Neural-network predictions for real and hypothetical materials:

ML-DFT (r2SCAN) predicts that tetragonal double perovskite WCaSr2O6 has an effective mass of electrons of 1.07 mₑ.
ML-HSE06 with spin-orbit coupling where it matters, over all directions gives Ba2P2O7 [Pnma] an effective mass of electrons of 0.51 mₑ.
ML-r2SCAN+rVV10 predicts that Li2Mg3BiSbTe [P3m1] has an effective mass of electrons of 0.31 mₑ.
ML-r2SCAN+rVV10 predicts that In8KP3S8 [Cm] has an effective mass of electrons of 0.207 mₑ.
ML-DFT (r2SCAN) gives FeFrTeF6 [P63/mmc] an effective mass of electrons of 20.4 mₑ.
ML-r2SCAN+U predicts that CaLaCrSnO6 [Pc] has an effective mass of electrons of 1.26 mₑ.
ML-DFT (r2SCAN) predicts that BaLi2Fe2C4 [P-1] has an effective mass of electrons of 1.83 mₑ.
ML-DFT (r2SCAN) predicts that Cr2LuKO8 [P-3m1] has an effective mass of electrons of 2.13 mₑ.
ML-DFT (r2SCAN) predicts that Fr4InAgBiF12 [C2/m] has an effective mass of electrons of 5.8 mₑ.
ML-DFT (r2SCAN) predicts that TiGa2ZnO6 [Pna21] has an effective mass of electrons of 2.14 mₑ.
ML-r2SCAN+rVV10 gives BiGeSe4 [P3] an effective mass of electrons of 0.50 mₑ.
ML-r2SCAN+rVV10 gives La4N2Te3 [Pnma] an effective mass of electrons of 0.91 mₑ.
ML-DFT (r2SCAN) predicts that HfAg2GeO5 [Pbcn] has an effective mass of electrons of 0.41 mₑ.
ML-DFT (r2SCAN) gives AlKAs2O7 [P-1] an effective mass of electrons of 0.51 mₑ.
ML-r2SCAN+rVV10 predicts that C24H40O6 [P-1] has an effective mass of electrons of 7.4 mₑ.
ML-r2SCAN+U gives Mn5(KSiO4)2(SiO4)2·4H2O [C2/c] an effective mass of electrons of 0.52 mₑ.